Estimates, from a fitted model

For each compound: ML-estimated Poisson's ratio ν; ML-estimated formation enthalpy [eV/at.]; ML-estimated atomic volume [Å³/atom]; ML-estimated indentation hardness [GPa]
K3Ag2Pb3NF8, 0.32 -1.93 18.59 1.40
K10Ba4Ge4O17, 0.31 -2.29 17.93 2.71
SnB7 (space group P-43m), 0.21 0.06 9.64 21.8
Ti3Si0.22Ge0.78C2, 0.20 -0.90 12.20 2.91
CoNi2, 0.30 -0.03 10.94 1.25